Predictions of a model fitted to DFT (not simulated directly).

A neutral vacant N site in Ca₂NiN₂ (space group C2/m, no. 12) (N-rich regime) was studied in ML-r2SCAN meta-GGA, where its E_f equals 1.80 eV. A neutral vacant Tb site in Tb₅As₄Te (space group Immm, no. 71) (Tb-rich regime) was studied in ML-r2SCAN meta-GGA, where its E_f equals 4.44 eV. A neutral vacant N site in Gd₂CoN₃ (space group Immm, no. 71) (N-rich regime) was studied in ML-r2SCAN meta-GGA, where its E_f equals 0.55 eV. Within ML-r2SCAN meta-GGA, a neutral vacant O site in Ag₈Ga₇AlO₁₆ (space group C2/m, no. 12) (O-rich regime) is found to have an E_f of 3.72 eV. Within ML-r2SCAN meta-GGA, a neutral vacant Mg site in MgIn₂ (space group I4₁/amd, no. 141) (Mg-rich regime) is found to have an E_f of 0.46 eV. A neutral vacant Ba site in BaCaCu₂TeAs₂S (space group P4/nmm, no. 129) (Ba-rich regime) was studied in ML-r2SCAN+rVV10, where its E_f equals 5.05 eV. Within ML-r2SCAN meta-GGA, a neutral vacant Be site in Be₂GeMo (space group P2₁/m, no. 11) (Be-rich regime) is found to have an E_f of 0.33 eV. A neutral Se vacancy in NaNi2FeSe6 (space group P21/c) (Se-rich) was studied in ML-r2SCAN+rVV10, where its E_f equals 1.23 eV. A neutral vacant Sc site in CuSc₂O(TeO₃)₃ (space group Pmna, no. 53) (Sc-rich regime) was studied in ML-r2SCAN meta-GGA, where its E_f equals 12.52 eV. Within ML-r2SCAN meta-GGA, a neutral Sm vacancy in Sm2Fe3Si5 (space group P4/mnc) (Sm-rich) is found to have an E_f of 3.96 eV. A neutral Mn vacancy in Mn2Cu5Au5 (space group C2/m) (Mn-rich) was studied in ML-r2SCAN meta-GGA, where its E_f equals 1.07 eV. A neutral vacant Al site in Al₄HfO₈ (space group C2/m, no. 12) (Al-rich regime) was studied in ML-r2SCAN meta-GGA, where its E_f equals 12.75 eV. A neutral vacant La site in Zn₃La₂B₄ (space group Immm, no. 71) (La-rich regime) was studied in ML-r2SCAN meta-GGA, where its E_f equals 3.47 eV. A neutral vacant S site in CaLaCuS₃ (space group Pnma, no. 62) (S-rich regime) was studied in ML-r2SCAN meta-GGA, where its E_f equals 3.95 eV. A neutral vacant N site in In₂GaN₃ (space group Cmc2₁, no. 36) (N-rich regime) was studied in ML-r2SCAN+rVV10, where its E_f equals 1.17 eV. Within ML-r2SCAN meta-GGA, a neutral vacant O site in huntite-type dysprosium aluminum borate (O-rich regime) is found to have an E_f of 6.75 eV. Within ML-r2SCAN meta-GGA, a neutral vacant O site in Ba₄ZrW₂O₁₂ (space group R3̄m, no. 166) (O-rich regime) is found to have an E_f of 5.74 eV. Within ML-r2SCAN meta-GGA, a neutral vacant Se site in Ag₂BeSiSe₄ (space group Pc, no. 7) (Se-rich regime) is found to have an E_f of 2.25 eV. A neutral O vacancy in La4SbO4I (space group P-1) (O-rich) was studied in ML-r2SCAN meta-GGA, where its E_f equals 6.43 eV. A neutral vacant Al site in Al₈CuPd (space group P4/nmm, no. 129) (Al-rich regime) was studied in ML-r2SCAN meta-GGA, where its E_f equals 0.41 eV. Within ML-r2SCAN meta-GGA, a neutral Al vacancy in CoCu2Al8 (space group C2/m) (Al-rich) is found to have an E_f of 0.70 eV. A neutral vacant Te site in Ge₂TeO (space group Pm, no. 6) (Te-rich regime) was studied in ML-r2SCAN+rVV10, where its E_f equals 1.78 eV. A neutral Sr vacancy in Sr8Co8O23 (space group I4mm) (Sr-rich) was studied in ML-r2SCAN+U, where its E_f equals 9.24 eV. Within ML-r2SCAN+U, a neutral vacant O site in pyrochlore Lu₂Ru₂O₇ (O-rich regime) is found to have an E_f of 3.84 eV.